Machine-learning estimates, not calculations

Crystal  Space group  Case  Method  Remark  Result
wurtzite GaN  P63mc  nearest-neighbor pair of a molybdenum atom occupying a gallium site and a lithium atom occupying a gallium site  surrogate HSE06  -  energy lowering upon pairing, Li_Ga(-1) + Mo_Ga(+2) → Li_Ga–Mo_Ga(+1) 2.39 eV
zinc-blende ZnSe  -  Ru(i) with charge +1  ML-r2SCAN  -  migration barrier 0.59 eV
HfZrO4  Pc  complex of a La_Zr substitution and an extra, interstitial O atom, an ordered alloy  ML-predicted HSE06  shallow levels aren't counted  transition level above valence band (+1/-1) 1.19 eV
β-Ga2O3  -  Se at a site normally held by O next to one Mg atom in place of a host Ga atom  ML-HSE06  -  binding energy, neutral complex from neutral partners 0.94 eV
wurtzite AlN  P63mc  As_N-Nb_Al pair  ML-HSE06  shallow levels aren't counted  E(0/-1) − E_VBM 5.12 eV
monoclinic ZrO2  -  Na_Zr substitutional defect immediately neighbouring interstitial Cu  estimated HSE06  shallow levels aren't counted  ε(+1/0) above the valence band maximum 1 eV
CuAu-I ordered InGaAs2  P-4m2  F_As-Si_Ga complex, an ordered alloy  ML-estimated HSE06  -  defect-pair binding energy for F_As(0) + Si_Ga(+1) → F_As–Si_Ga(+1) 0.54 eV
diamond cubic Si  -  complex of the Pt-on-Si substitution and Li occupying one Si site at nearest-neighbour separation  estimated HSE06  -  binding energy for Li_Si(-1) + Pt_Si(0) → Li_Si–Pt_Si(-1) 2.15 eV
beta-SiC  -  Li on the C site paired with substitutional Sr on the Si sublattice  surrogate HSE06  shallow levels aren't counted  transition level below conduction band (+1/0) 1.09 eV
c-BAs  -  S on As's site next to interstitial Fe  ML-HSE06  shallow levels aren't counted  E(0/-1) − E_VBM 1.62 eV
TaC  -  vacancy-mediated Ag_C (V_C partner), rock-salt  ML-r2SCAN  -  energy barrier for diffusion (excluding formation) 4.32 eV
TiO2  P42/mnm  interstitial Y diffusion, rutile, charge +3  ML-r2SCAN  -  migration energy 1.37 eV
polar orthorhombic HfO2  -  nearest-neighbour configuration of P substituting for Hf and an extra O atom between lattice sites  estimated HSE06  -  binding energy associated with P_Hf(+1) + O_i(+1) → P_Hf–O_i(+2) 0.74 eV
α-quartz SiO2  -  extra, interstitial Cu atom paired with an extra, interstitial Li atom  ML-HSE06  shallow levels aren't counted  location of ε(+3/+2) above the valence band edge 0.89 eV
SnO2  P42/mnm  migration of interstitial Hf, rutile, charge +3  ML-r2SCAN  -  energy barrier for diffusion (excluding formation) 1.21 eV
GaP  F-43m  W_Ga with a neighbouring V_Ga with charge -2, zinc-blende  ML-r2SCAN  -  energy barrier for diffusion (excluding formation) 2.38 eV
ZnO  -  Fe_int in charge state +3, wurtzite  ML-predicted HSE06  -  migration barrier 0.98 eV
crystalline InGaZnO4, with Ga and Zn ordered in rows  -  Sr_Ga-Ti_Zn complex  ML-predicted HSE06  -  binding energy of the +1 complex 0.77 eV
bulk 2H-WS2  -  nearest-neighbour configuration of O occupying one S site and the B-on-W substitution  ML-HSE06  -  reaction energy gain for B_W(-2) + O_S(0) → B_W–O_S(-2) 0.11 eV
cubic In2O3  -  C_O-O_i pair  ML-predicted HSE06  -  binding energy for E_F pinned at mid-gap 2.93 eV
bixbyite Sc2O3  -  S_O-Se_O complex  ML-estimated HSE06  -  binding energy of the neutral pair 0.34 eV
sinoite (Si2N2O)  -  nearest-neighbor pair of a vacant Si site and substitutional La on the Si sublattice  ML-predicted HSE06  -  binding energy for La_Si(-1) + v_Si(-1) → La_Si–v_Si(-2) 2.04 eV
InP  F-43m  migration of interstitial manganese, zinc-blende, charge 0  estimated r2SCAN  -  migration energy 0.65 eV
beta-Si3N4  -  complex of C at a Si site and a Sn atom occupying a Si site  ML-HSE06  shallow levels aren't counted  ε(-2/-4) referenced to the valence band edge 4.82 eV